Estimated by a model fitted to DFT

When the Ca_C-Ga_Si complex in 4H-SiC in P63mc is calculated with surrogate HSE06, the binding energy, neutral complex from neutral partners is 2.11 eV.